Machine-learning estimates, not calculations

{"compound": "monoclinic hafnium oxide", "space_group": "P2_1/c, No. 14", "system": "defect pair of K in an interstitial position and a Sn-for-Hf substitution", "method": "surrogate HSE06", "E_bind (> 0 is attractive) for neutral defects [eV]": 1.27}
{"compound": "gallium nitride (GaN)", "system": "defect pair of a Si-for-Ga substitution and an As-for-Ga substitution", "method": "estimated HSE06", "E_bind (> 0 is attractive) for As_{Ga}^{×} + Si_{Ga}^{•} -> (As_{Ga}–Si_{Ga})^{•} [eV]": 0.24}
{"compound": "AlN", "space_group": "P63mc", "system": "Co migration by the interstitial mechanism, wurtzite, charge +3", "method": "ML-HSE06", "migration barrier [eV]": 2.8}